About these data: all values are estimated by a machine-learned model of the named method and are neither calculated nor measured. Some random noise has been added.

Within estimated HSE06, the binding energy (separated minus paired, all defects neutral) for Re substituting for Ga next to a vacant As site in zinc-blende GaAs comes to 1.0 eV.
Method: estimated HSE06; property: binding energy (drop in energy from two distant neutral defects to one neutral pair); structure: the Ag-on-Ce substitution paired with a vacancy on the Ce sublattice at nearest-neighbour distance in CeO2 (Fm-3m); value: -0.93 eV.
With exchange and correlation described by estimated HSE06, the association energy (energy released on pairing, with all species neutral) for the P_Zr substitutional defect next to the V_O defect in HfZrO4 (Pc) is 0.5 eV.
For reference, the estimated HSE06 binding energy for a complex of the Zn vacancy and F at an interstitial site at nearest-neighbour separation in ZnTe (remark: all defects neutral) is about 1.3 eV.
As for the Hf interstitial and a single Mg atom replacing Ce side by side in fluorite CeO2 (remark: all defects neutral), the pair binding energy with estimated HSE06 comes out at about 5.4 eV.
We report the estimated HSE06 neutral-pair binding energy for the Te_O substitutional defect in the first coordination shell of the V_Sc defect in bixbyite Sc2O3 as 5.84 eV.
